# Neural-network predictions for known or invented materials

Compound; Symmetry; System; Theory; Remark; Result
Ra₅Si₂N₆; P2₁2₁2₁; Ga_N defect; ML-r²SCAN with HSE06 band edges; further charges may be stable; (0/-) defect level above the top of the valence band 1.51 eV
Cr₃C₂(100) grown on CaO(100), coincidence cell 2; -; -; ML-r²SCAN+rVV10; this method failed a lab check; work of separation per unit area 1.36 J/m^2
K₂CrTi₂S₆; C2/m; -; ML-DFT (r2SCAN); -; hole effective mass 3.02 m_e
Bi3Mg on amorphous HfO2; -; -; ML-DFT (r2SCAN); a learned potential made the glass; work of separation with slabs frozen at the interface geometry 1.21 J/m^2
La₂IrAuZn₄; Amm2; -; ML-DFT (r2SCAN); -; ω_p 3.64 eV
SrHfRh₆; P4/mmm; -; ML-DFT (r2SCAN); -; ΔE_f -0.35 eV per atom
Y₃Rh₄P₄ (010); Immm; -; ML-DFT (r2SCAN); -; surface energy σ 1.45 J/m^2
Ge₄Se₃O; Pmn2₁; -; ML-r²SCANh; -; predicted bandgap energy 1.39 eV